According to ML-r2SCAN+U, Lu2NiGaO6 (C2/m) has a predicted Eg of 0.71 eV.